According to ML-HSE06, the (2 1 1) face of YNiBi (F$\bar{4}$3m, no. 216) (from the bulk band edges) has a valence band maximum below the vacuum level of 3.5 eV.